Machine-learning estimates, not calculations

Task: estimate the surrogate r²SCAN+rVV10 result for P6/mmm LaCu2(0001) on P6/mmm HfB2(10-11).
Answer: work of interfacial separation 3.23 J m-2

Q: What does surrogate r²SCAN+rVV10 give for Nd(0001)/Ni₂Ge(100)?
A: The work of interfacial separation is 3.09 J m-2.

Task: estimate the surrogate r²SCAN+rVV10 result for Ta(111)/LaMg₃(111).
Answer: work of interfacial separation 2.89 J m-2

Task: estimate the surrogate r²SCAN+rVV10 result for YGe(001)/TaB₂(0001).
Answer: work of interfacial separation 3.05 J m-2

Task: estimate the surrogate r²SCAN+rVV10 result for MnGa(001)/Al₅C₃N(0001) (remark: this method failed a lab check: work of separation).
Answer: work of interfacial separation 2.05 J m-2

Q: What does surrogate r²SCAN+rVV10 give for Nb(100)/Au(111)?
A: The work of interfacial separation is 3.84 J m-2.

Task: estimate the surrogate r²SCAN+rVV10 result for W₂C(101)/RbYS₂(0001) (remark: this method failed a lab check: work of separation).
Answer: work of interfacial separation 0.41 J m-2

Task: estimate the surrogate r²SCAN+rVV10 result for LaGa₂(101̄2)/ZnSnSb₂(110) (remark: this method failed a lab check: work of separation).
Answer: work of interfacial separation 1.67 J m-2

Q: What does surrogate r²SCAN+rVV10 give for Ga₂Se₃(010)/InSb(100)?
A: The work of interfacial separation is 0.48 J m-2.

Q: What does surrogate r²SCAN+rVV10 give for Cu₃Au(110)/NdRhO₃(100) (remark: this method failed a lab check: work of separation)?
A: The work of interfacial separation is 2.36 J m-2.

Task: estimate the surrogate r²SCAN+rVV10 result for NdZn(100)/AlNbO₄(201̄) (remark: this method failed a lab check: work of separation).
Answer: work of interfacial separation 2.03 J m-2

Q: What does surrogate r²SCAN+rVV10 give for P4/mmm FePt(100) on P-6m2 LiPd(10-10)?
A: The work of interfacial separation is 3.29 J m-2.

Q: What does surrogate r²SCAN+rVV10 give for Cmcm ZrSi(001) on F-43m CdS(110) (remark: this method failed a lab check: work of separation)?
A: The work of interfacial separation is 1.39 J m-2.

Task: estimate the surrogate r²SCAN+rVV10 result for Cr₅B₃(001)/NbAs(001).
Answer: work of interfacial separation 5.21 J m-2

Q: What does surrogate r²SCAN+rVV10 give for Nb₂C(011)/CoAl(110)?
A: The work of interfacial separation is 2.93 J m-2.

Task: estimate the surrogate r²SCAN+rVV10 result for BaNbO₃(100)/ZnGa₂Se₄(001) (remark: this method failed a lab check: work of separation).
Answer: work of interfacial separation 1.75 J m-2